Learned estimates of DFT results (not first-principles results)

Crystal; Symmetry; Theory; E_f [eV atom⁻¹]
Mo₂SrP₂; #139; ML-DFT (r2SCAN); -0.79